Approximate values from a learned model.

Calculations on non-crystalline La2O3–TiO2–Nb2O5 (55.1 mol% La2O3, 30.5 mol% TiO2, 14.4 mol% Nb2O5) with ML-r2SCAN with HSE06's shift (remark: a learned potential made the glass; this method failed a lab check) yield a predicted Tauc gap of 4.63 eV.
With ML-r2SCAN with HSE06's shift, we obtain for amorphous Sr4Te43As53 (remark: a learned potential made the glass; this method failed a lab check) a predicted Tauc gap of 0.71 eV.
Calculations on amorphous Hf53La40Al7 oxide with ML-r2SCAN with HSE06's shift (remark: a learned potential made the glass; this method failed a lab check) yield a predicted Tauc gap of 5.49 eV.
Calculations on non-crystalline Al0.68Si0.32O0.66N0.66 with ML-r2SCAN with HSE06's shift (remark: a learned potential made the glass; this method failed a lab check) yield a predicted Tauc gap of 4.74 eV.
With ML-r2SCAN with HSE06's shift, we obtain for non-crystalline ZrO2–GeO2–Ta2O5 (42.1 mol% ZrO2, 40.9 mol% GeO2, 17 mol% Ta2O5) (remark: a learned potential made the glass; this method failed a lab check) a predicted Tauc gap of 5.03 eV.
With ML-r2SCAN with HSE06's shift, we obtain for non-crystalline S64Ge13Y12Ag11 (remark: a learned potential made the glass; this method failed a lab check) a predicted Tauc gap of 2.31 eV.
With ML-r2SCAN with HSE06's shift, we obtain for non-crystalline Ge59S22Si19 (remark: a learned potential made the glass; this method failed a lab check) a predicted Tauc gap of 0.77 eV.
With ML-r2SCAN with HSE06's shift, we obtain for non-crystalline Sc0.28Al0.25Hf0.25Sr0.22O0.32N0.79 (remark: a learned potential made the glass; this method failed a lab check) a predicted Tauc gap of 3.17 eV.
With ML-r2SCAN with HSE06's shift, we obtain for non-crystalline SiO2-Al2O3 (molar ratio 98.5:1.5) (remark: a learned potential made the glass; this method failed a lab check) a predicted Tauc gap of 7.89 eV.
Calculations on amorphous Zr53Ta27Rh20 oxide with ML-r2SCAN with HSE06's shift (remark: a learned potential made the glass; this method failed a lab check) yield a predicted Tauc gap of 4.26 eV.
With ML-r2SCAN with HSE06's shift, we obtain for non-crystalline Se84Sn8As4Te4 (remark: a learned potential made the glass; this method failed a lab check) a predicted Tauc gap of 1.28 eV.
With ML-r2SCAN with HSE06's shift, we obtain for amorphous S91P9 oxide (remark: a learned potential made the glass; this method failed a lab check) a predicted Tauc gap of 6.19 eV.
Calculations on amorphous S25Te75 with ML-r2SCAN with HSE06's shift (remark: a learned potential made the glass; this method failed a lab check) yield a predicted Tauc gap of 0.56 eV.
With ML-r2SCAN with HSE06's shift, we obtain for non-crystalline SiO2–La2O3–ZrO2 (53.4 mol% SiO2, 24.2 mol% La2O3, 22.4 mol% ZrO2) (remark: a learned potential made the glass; this method failed a lab check) a predicted Tauc gap of 5.80 eV.
With ML-r2SCAN with HSE06's shift, we obtain for non-crystalline As47Se47S6 (remark: a learned potential made the glass; this method failed a lab check) a predicted Tauc gap of 1.50 eV.
With ML-r2SCAN with HSE06's shift, we obtain for non-crystalline Se38Sb32As30 (remark: a learned potential made the glass; this method failed a lab check) a predicted Tauc gap of 0.87 eV.